monoclinic MnPdWO₆ (Cc, No. 9) by ML-r²SCAN+U -> elastic constant (C13) 84 GPa
triclinic NbS₂Bi (P-1, No. 2) by ML-r²SCAN+rVV10 -> states at Fermi level 0.316 per eV per atom
monoclinic KBa₂I₅ (P2₁/c, No. 14) by ML-HSE -> birefringence 0.016
orthorhombic Y₂MnC₄ (Ibam, No. 72) by ML-r²SCAN -> size of the spin polarisation at Fermi level 0.2 %